Approximate values from a learned model for known or invented materials (not simulated directly).

ErS deposited on ZnO(000-1) was studied in ML-r2SCAN with HSE06 band edges (remark: this method failed a lab check; 4f levels left out), where its barrier height Φ_Bp equals 2.45 eV.